Estimates, from a fitted model

For each compound: ML-estimated volume per atom V₀ [Å³]; ML-estimated polycrystalline bulk modulus [GPa]; ML-estimated hardness [GPa]; ML-estimated thermal conductivity λ [W m⁻¹ K⁻¹]; ML-estimated θ_D [K]
Gd0.2La0.8I3 | 39.9, 22.3, 0.83, 0.54, 136
CoOs2 | 13.06, 333, 6.6, 49, 447
HoSiO3F | 12.13, 153, 9.2, 4.8, 498
Ba3BeZn3Ge6S19 | 23.4, 40.8, 3.75, 0.9, 274
Al4SnSe7 | 26.0, 29.2, 2.51, 1.1, 228
Mg0.5B0.5 | 12.48, 94, 7.6, 90, 748
AgCdSeBr | 26.8, 30.6, 0.57, 0.57, 138
BaAlH4O2F5 | 10.50, 37.9, 1.97, 1.3, 359